At the ML-r2SCAN+rVV10 level, a TaSe2 contact to InSe monolayer shows an energy per unit area to separate the interface into unrelaxed slabs of 0.24 J/m2. According to ML-r2SCAN+rVV10, a Ti2CCl2 contact to phosphorene monolayer has an energy per unit area to separate the interface into unrelaxed slabs of 0.26 J/m2. At the ML-r2SCAN+rVV10 level, monolayer WSe2 on 1T-TaSe2 shows an energy per unit area to separate the interface into unrelaxed slabs of 0.30 J/m2. According to ML-r2SCAN+rVV10, monolayer h-BN on Pd(111) has an energy per unit area to separate the interface into unrelaxed slabs of 0.54 J/m2. According to ML-r2SCAN+rVV10, monolayer SnS on NiAl(110) has an energy per unit area to separate the interface into unrelaxed slabs of 1.08 J/m2. At the ML-r2SCAN+rVV10 level, a VN(100) contact to α-In2Se3 monolayer (tetrahedral In down) shows an energy per unit area to separate the interface into unrelaxed slabs of 0.42 J/m2. At the ML-r2SCAN+rVV10 level, a RhTe2 contact to α-In2Se3 monolayer (octahedral In down) shows an energy per unit area to separate the interface into unrelaxed slabs of 0.33 J/m2. According to ML-r2SCAN+rVV10, an IrO2(110) contact to ZrS3 monolayer has an energy per unit area to separate the interface into unrelaxed slabs of 0.80 J/m2. According to ML-r2SCAN+rVV10, a Pt3Sn(111) contact to Bi2Se3 monolayer has an energy per unit area to separate the interface into unrelaxed slabs of 0.83 J/m2. According to ML-r2SCAN+rVV10, monolayer ZrNCl on Re(0001) has an energy per unit area to separate the interface into unrelaxed slabs of 0.45 J/m2. According to ML-r2SCAN+rVV10, a HfN(100) contact to BiOCl monolayer has an energy per unit area to separate the interface into unrelaxed slabs of 1.18 J/m2. At the ML-r2SCAN+rVV10 level, a VN(100) contact to GaS monolayer shows an energy per unit area to separate the interface into unrelaxed slabs of 0.49 J/m2. According to ML-r2SCAN+rVV10, a RhTe2 contact to Sb2Te3 monolayer has an energy per unit area to separate the interface into unrelaxed slabs of 0.35 J/m2. According to ML-r2SCAN+rVV10, an Al(111) contact to HfS2 monolayer has an energy per unit area to separate the interface into unrelaxed slabs of 0.51 J/m2. At the ML-r2SCAN+rVV10 level, an Au(110) contact to PtTe2 monolayer shows an energy per unit area to separate the interface into unrelaxed slabs of 1.11 J/m2. At the ML-r2SCAN+rVV10 level, monolayer SnS on Pd(100) shows an energy per unit area to separate the interface into unrelaxed slabs of 2.48 J/m2. According to ML-r2SCAN+rVV10, monolayer WSi2N4 on Co(0001) has an energy per unit area to separate the interface into unrelaxed slabs of 0.47 J/m2. According to ML-r2SCAN+rVV10, monolayer ZrS3 on Ag(100) has an energy per unit area to separate the interface into unrelaxed slabs of 0.77 J/m2. At the ML-r2SCAN+rVV10 level, a TiN(100) contact to MoSi2N4 monolayer shows an energy per unit area to separate the interface into unrelaxed slabs of 0.53 J/m2. According to ML-r2SCAN+rVV10, a Pb(110) contact to GaTe monolayer has an energy per unit area to separate the interface into unrelaxed slabs of 0.32 J/m2. At the ML-r2SCAN+rVV10 level, a Co(0001) contact to WSSe monolayer (S side down) shows an energy per unit area to separate the interface into unrelaxed slabs of 1.12 J/m2. According to ML-r2SCAN+rVV10, monolayer GaS on Rh(110) has an energy per unit area to separate the interface into unrelaxed slabs of 1.44 J/m2. According to ML-r2SCAN+rVV10, a Pd(110) contact to PbI2 monolayer has an energy per unit area to separate the interface into unrelaxed slabs of 1.54 J/m2. At the ML-r2SCAN+rVV10 level, a NbS2 contact to MoSSe monolayer (Se side down) shows an energy per unit area to separate the interface into unrelaxed slabs of 0.36 J/m2.